- ordered Ge$_{0.0625}$Si$_{0.9375}$F$_{4}$ (space group P-43m, no. 215): ML-r2SCAN mean electron mass 1.1 m_e
- Cr$_{2}$ScRbO$_{8}$ (space group R3, no. 146): ML-r2SCAN mean electron mass 3 m_e
- CuMg$_{3}$Gd$_{8}$O$_{16}$ (space group Cmce, no. 64): ML-r2SCAN mean electron mass 8 m_e
- NiBr$_{2}$ (space group R-3m, no. 166): ML-r2SCAN+U+rVV10 mean electron mass 4 m_e
- MoAlO$_{3}$ (space group P2$_{1}$/c, no. 14): ML-r2SCAN+U mean electron mass 1.9 m_e
- GaSc$_{3}$O$_{6}$ (space group R-3, no. 148): ML-HSE06 with spin-orbit coupling where it matters, over all directions mean electron mass 3 m_e
- KYN$_{4}$H$_{8}$ (space group C2/c, no. 15): ML-r2SCAN mean electron mass 0.5 m_e
- In$_{2}$Ni$_{2}$O$_{5}$ (space group P-3, no. 147): ML-r2SCAN+U mean electron mass 0.26 m_e